formula; symmetry; case; functional; remark; result
SrIn3Ga2(121) slab; Immm; -; ML-r²SCAN; -; ΔE_ads(OOH) at the r²SCAN level 2.42 eV
CoAl(110)–Ru-terminated caesium chloride-structured RuSi(111) interface; -; -; ML-r²SCAN+rVV10; this method failed a lab check; interfacial work of separation 3.46 J/m²
Sr2Zn3O5; P-43m; -; ML-r²SCAN; -; bulk elastic modulus 106 GPa
ZnCr5Pd6Se17; F-43m; -; ML-r²SCAN; -; G-modulus 19.4 GPa
TiYTc(101) slab; I4mm; -; ML-r²SCAN; -; vacuum work function 3.20 eV
Y6PtS4; Cmcm; -; ML-HSE06; -; estimated energy band gap 0.00 eV
Ti8Al3V4O6; P63/mmc; -; ML-r²SCAN; -; estimated energy band gap 0.00 eV
MgSc3NiIr3(110) slab; Cm; -; ML-r²SCAN; -; surface energy σ 1.81 J/m²
film of tetragonal In(101) on cubic Ni3Si(111); -; -; ML-r²SCAN+rVV10; this method failed a lab check; interfacial work of separation 2.35 J/m²
YWAl4; P21/m; -; ML-r²SCAN; -; formation energy from the elements -0.29 eV per atom
Cs2Zn4Mn2Si4O15; Imm2; -; ML-r²SCAN+U; -; conduction-band effective mass 0.44 m_e
Cu2IrGa; P4/mmm; -; ML-r²SCAN; -; bulk elastic modulus 197 GPa
Ba4HfMn2GeO12; R-3m; (10-11) surface, from the bulk band edges; ML-r²SCAN+U; -; IP 4.76 eV
crystalline PtTa on amorphous ZrO2 with 4.5 O/nm² between them; -; -; ML-r²SCAN; "a learned potential made the glass; this method failed a lab check"; effective work function of the metal on the dielectric 4.35 eV
Ba(110) on TiO2(001) (brookite structure); -; -; ML-r²SCAN+rVV10 with HSE06 band edges; -; n-type Schottky barrier height 0.20 eV
ZrGe14P29PdAu21(2-14) slab; P1; -; ML-r²SCAN; -; vacuum work function 5.06 eV